Estimated by a model fitted to DFT

With estimated HSE06, we obtain for the 1NN complex of the Na_i defect with substitutional Mg on the Y site in cubic Y2O3 [Ia-3] a binding energy (positive if they attract) (between neutral defects) of 5.22 eV.

Calculations on a single C atom replacing O adjacent to Al substituting for Hf in hafnon, HfSiO4 with surrogate HSE06 yield a binding energy (positive if they attract) (Al_Hf(-1) + C_O(+2) → Al_Hf–C_O(+1)) of 2.32 eV.

Calculations on S at an O site beside N in place of one O atom in bixbyite In2O3 [Ia-3] with ML-HSE06 yield a binding energy (attraction positive) for N_O(+1) + S_O(0) → N_O–S_O(+1) of 1.64 eV.

With ML-estimated HSE06, we obtain for C on O's site next to Nb on Ti's site in rutile TiO2 (remark: shallow levels aren't counted) a +5/-1 level relative to the VBM of 2.53 eV.

With surrogate HSE06, we obtain for the 1NN complex of Y occupying one Mo site with Mg on the Mo sublattice in 2H-MoS2 [P63/mmc] (remark: shallow levels aren't counted) a thermodynamic charge transition level (-2/-3) from the valence band of 1.41 eV.

Calculations on the Fe interstitial paired with Lu at a site normally held by Hf at nearest-neighbour distance in polar orthorhombic HfO2 with surrogate HSE06 yield a complex binding energy with E_F at the host's own trapped hole's level of 0.55 eV.

Calculations on a nearest-neighbor pair of interstitial F and substitutional Ti on the W sublattice in tungstenite (WS2) [P63/mmc] with surrogate HSE06 yield a binding energy (positive if they attract) (Ti_W(-1) + F_i(-1) → Ti_W–F_i(-2)) of -0.19 eV.

Calculations on diffusing As interstitials, q = 0 in MgO [Fm-3m] (rock-salt) with ML-predicted r2SCAN yield a migration enthalpy of 0.49 eV.

Calculations on N_i carrying total charge +5 in tetragonal SrTiO3 with surrogate r2SCAN yield a kinetic barrier to long-range diffusion of 1.73 eV.

Calculations on a nearest-neighbor pair of substitutional P on the Ge sublattice and C replacing an O atom in rutile GeO2 with ML-HSE06 (remark: shallow levels aren't counted) yield a +1/0 thermodynamic level (from VBM) of 1.86 eV.

Calculations on the 1NN complex of K at an interstitial site with an extra Cu atom between lattice sites in zinc-blende GaSb with surrogate HSE06 yield a fixed-charge binding energy (q = 0) of 0.02 eV.

Calculations on B_i^-1 in wurtzite GaN with ML-predicted r2SCAN yield a migration barrier of 1.8 eV.